At the ML-r²SCAN level, orthorhombic AlCo₄Si (#26) shows a shear modulus of 96 GPa.
According to ML-r2SCAN+rVV10, MgVS2 (R-3m) has an energy of formation of -1.5 eV per atom.
According to ML-r²SCAN, the (11-20) surface of Zr3ZnGa2 (P-3m1) has a work function of 4.2 eV.
According to ML-r2SCAN+rVV10, amorphous Hf57Tl35Sc8 oxide (remark: a learned potential made the glass) has a Young's modulus of 82 GPa.
According to ML-r²SCAN, trigonal Co₂CuO₃ (#156) has an energy of formation of -1.0 eV per atom.
At the ML-r²SCAN level, monoclinic AuY₆O₅ (#12) shows a plasma frequency of 2.6 eV.
At the ML-r2SCAN+rVV10 level, La6SiSb2Te3 (C2/m) shows a shear modulus of 33 GPa.
At the ML-r²SCAN level, hexagonal Ca₂Ge₅B₈TeSe₁₈ (#194) shows an electronic permittivity of 7.5.
According to an ML model of the study of adsorption in HSE06 (starting from r2SCAN's structures), the (110) surface plane of tetragonal SnZnRb₂Te₄ (#113) has an adsorption energy of OH by HSE06 of 0.9 eV.
At the ML-r2SCAN with HSE06 band edges level, GaP(110) covered by Y₂Au (remark: this method failed a lab check) shows an electron barrier of 1.0 eV.
At the ML-r²SCAN level, Cu3MoS4 (P-43m) shows an energy of formation of -0.5 eV per atom.
At the ML-r2SCAN+rVV10 level, tetragonal Pa₂I₅Cl₅ (#116) shows a shear modulus of 6 GPa.